Estimates from a network trained on simulations:

We ran ML-r2SCAN+rVV10 on the V(Au)^{0} defect in hexagonal As3Au5 (space group P6_3/mcm) (Au-rich) and found that its unrelaxed defect formation energy is 0.5 eV.
When the V(C)^{0} defect in hexagonal C3In7N3 (space group P6_3mc) (C-rich) is calculated with ML-DFT-r2SCAN, the unrelaxed defect formation energy is 1.7 eV.
We ran ML-DFT-r2SCAN on a neutral Na vacancy in K2Na2ZnAs2 (space group R-3m) (Na-rich) and found that its unrelaxed defect formation energy is 1.9 eV.
We ran ML-DFT-r2SCAN on the v(Cr)^{0} defect in hexagonal C2Cr2RhV (space group P6_3/mmc) (Cr-rich) and found that its unrelaxed defect formation energy is 2.8 eV.
When the V(O)^{0} defect in orthorhombic Ge3Nb6O30Si2Sr5 (space group Amm2) (O-rich) is calculated with ML-DFT-r2SCAN, the unrelaxed defect formation energy is 4.7 eV.
We ran ML-DFT-r2SCAN on the V(Mg)^{0} defect in rhombohedral Ba3MgO6Rh (space group R-3c) (Mg-rich) and found that its unrelaxed defect formation energy is 7 eV.
When a neutral V vacancy in VMn2Si4 (space group Cmmm) (V-rich) is calculated with ML-DFT-r2SCAN, the unrelaxed defect formation energy is 3.1 eV.
When the V(Nb)^{0} defect in monoclinic BiNb3O9 (space group P2_1/m) (Nb-rich) is calculated with ML-DFT-r2SCAN, the unrelaxed defect formation energy is 19 eV.
When the V(Y)^{0} defect in rhombohedral N6TiY8 (space group R-3) (Y-rich) is calculated with ML-DFT-r2SCAN, the unrelaxed defect formation energy is 3.8 eV.
We ran ML-DFT-r2SCAN on the V(Rh)^{0} defect in orthorhombic Ni3RhY4 (space group Pmm2) (Rh-rich) and found that its unrelaxed defect formation energy is 2.1 eV.
We ran ML-DFT-r2SCAN on the V(N)^{0} defect in orthorhombic FeNTa (space group Pnma) (N-rich) and found that its unrelaxed defect formation energy is 3.1 eV.
When the v(Nb)^{0} defect in cubic NbV (space group Fd-3m) (Nb-rich) is calculated with ML-DFT-r2SCAN, the unrelaxed defect formation energy is 3.3 eV.
We ran ML-DFT-r2SCAN on the V(Au)^{0} defect in tetragonal Au2SrZn2 (space group P4/nmm) (Au-rich) and found that its unrelaxed defect formation energy is 1.2 eV.
We ran ML-DFT-r2SCAN on a neutral B vacancy in MgIr5B (space group P4/mmm) (B-rich) and found that its unrelaxed defect formation energy is 2.3 eV.
When the V(O)^{0} defect in orthorhombic CsO3Sb (space group Pnma) (O-rich) is calculated with ML-DFT-r2SCAN, the unrelaxed defect formation energy is 3.7 eV.
We ran ML-DFT-r2SCAN on the V(Sn)^{0} defect in rhombohedral As3Sn4 (space group R-3m) (Sn-rich) and found that its unrelaxed defect formation energy is 1.0 eV.